{"formula": "Sr4IrGa3", "sg": "Pmm2", "xc": "ML-r2SCAN meta-GGA", "ΔHf [eV atom⁻¹]": -0.5}